Approximate values: calculated results with some random noise added.

With the approximate HSE06 with spin–orbit coupling functional, the hole barrier from the first layer into the second for the AlAs/In0.125Al0.875As0.9375Sb0.0625 heterojunction, pseudomorphic on GaAs(001) works out to -0.2 eV.
Here the segregation energy from the bulk for substitutional Sn on Si site 2 (2 Ti and 2 Si neighbors) in layer 1 of the a-Ti0.50Si0.50/Si interface (sample 10) is given by approximate r²SCAN (Ansatz, unrelaxed, k points: 2, spin orbit: False) as about -1.0 eV.
The segregation energy (from the interior of Ge) that approximate DFT-HSE06 assigns to an interstitial Na atom at the GaAs-on-Ge(110) interface (1.46×10¹⁴ atoms/cm²) is about -0.11 eV.
Our approximate DFT-r2SCAN estimate of the activation energy of diffusion for Cr migration by the vacancy mechanism in Ta (Im-3m, bcc, on Ta's site, paired with a vacancy of Ta) is about 3.6 eV.
Entry for S on C's site next to Sc on Si's site in 4H-SiC (P63mc): approximate DFT-HSE06 binding energy (positive if they attract) (between neutral defects) = about 3.00 eV.
The approximate DFT-HSE06 data give the transition level below conduction band (+5/+4) for C on O's site next to Si on In's site in bixbyite In2O3 (Ia-3) (remark: C_O–Si_In(+5) has rearranged away from the named sites; C_O–Si_In(+5) may not be converged; C_O–Si_In(+4) has rearranged away from the named sites) as 1.0 eV.
We report the approximate r²SCAN+rVV10 with HSE06 band edges hole barrier for Cmcm YSi(010) on P-6m2 GaSe(0001) (remark: this method failed a lab check: a barrier's change between two metals on one substrate) as 1.33 eV.
At the approximate PBE0 level, the transition level above valence band (+1/-1) for Ca on Zr's site next to interstitial H in monoclinic ZrO2 (P21/c) (remark: the host may rearrange around Ca_Zr–H_i(+1)) is about 1.8 eV.
For reference, the approximate DFT-r2SCAN lowest energy found relative to the nearest pair (charge -2, 5.36 Å apart) for the N_O–N_O center in rhombohedral LaAlO3 is about -0.07 eV.
For diffusion of oxygen-site nitrogen via oxygen vacancies in anatase TiO2 (q=+1) (remark: The lowest form's or the saddle's largest moves, in the smaller cell and then in HSE06, add up to over 0.8 Å, so HSE06's value is less sure), the top of the highest hop in which the guest moves expected from approximate DFT-HSE06 is about 0.5 eV.
The top of the highest hop in which the guest moves that approximate DFT-r2SCAN assigns to Se migration by the vacancy mechanism in ZnTe (F-43m, zinc-blende, on Te's site, paired with a vacancy of Te, charge 0) is about 1.2 eV.
We report the approximate DFT-r2SCAN segregation energy (from the interior of Si0.75Ge0.25) for Cu as an interstitial at the interface of Si0.75Ge0.25 on Si(110) (0.6×10¹⁴ per cm²) (remark: the alloy is an ordered stand-in) as -0.09 eV.
Evaluating the segregation energy (from the interior of Ge) for substitutional P on the Ge site at the GaAs/Ge(110) interface (1.46×10¹⁴ atoms/cm²) with approximate DFT-HSE06 gives about -0.19 eV.
Approximate dielectric-dependent hybrid with spin–orbit coupling puts the electron barrier from the first layer into the second for BaTiO3/KNbO3 on Ba0.5Pb0.5Sn0.5Ti0.5O3(001) (remark: this method failed a lab check: barrier for electrons) at -0.3 eV.
What does approximate DFT-r2SCAN give for the migration barrier (in all three dimensions) of copper interstitial migration in ZnSe (q=+1)? about 0.54 eV.
Estimated segregation energy (from the interior of GaAs) for Sn incorporated on Ga or In sites at the In0.25Ga0.75As/GaAs(001) heterojunction interface (1.56×10¹⁴ atoms/cm²) (approximate DFT-r2SCAN): -0.12 eV.
The approximate DFT-r2SCAN number for the transition level above valence band (+2/+1) of the Mg_Si–As_Si center in alpha-quartz SiO2 (remark: the host may rearrange around As_Si–Mg_Si(+2); the host may rearrange around As_Si–Mg_Si(+1)) is -0.60 eV.
